Predictions of a model fitted to DFT for real and hypothetical materials

According to ML-hybrid DFT (HSE06), N on O's site in AgAlO2 (P63/mmc) (remark: further charges may be stable) has a (1-/0) acceptor level below the conduction band of 1.71 eV.